Estimates, from a fitted model

Each compound, then its ML-estimated band gap [eV]
EuTe0.96S0.04: 2.1
LiTl3Ta2S12: 1.8
GeS0.91Se0.09: 1.6
HfSSe: 1.5
MoNaCsO4: 4.4
SrYCuP8S9: 2.0
Ga6S7 (P21/m, no. 11): 2.6
Na0.96Cu0.04LaS3: 2.3
Mo0.9Sb0.1S2: 1.7
PdCu6Sr2S4O22: 2.2
HgH: 2.4
Ga2Hg2Se3Te2: 1.3
Cs2WO0.55Cl5.45: 1.3
Tl2SiAs2S6: 2.1
Ce1.8La0.2Br5: 2.4
SnZn2O3: 2.5
K0.02Cs1.98AgBr2I: 3.5
Li2CaGeTe4: 1.1
Cu0.45Ag0.5Al0.2Ga0.8Te2 (I-42d, no. 122): 1.4
ZnNdO3: 3.8
Ca2Fe0.4Co0.6ClO3: 2.0
Al2Ca5C4: 1.0
SmOF: 6.1
P-3m1 Cs3Bi0.56Sb1.44Br9: 2.4
CsPbBr0.41Cl2.59: 2.8
AgInK2Br6: 2.6
C2TeH6SeCl2: 2.6
AgZnSbSe4: 1.2
CuH5Si6SO: 2.2
PtBaS2: 1.4
Y0.2La0.8BS3: 2.9
Gd1.1Sc0.9Se3: 1.2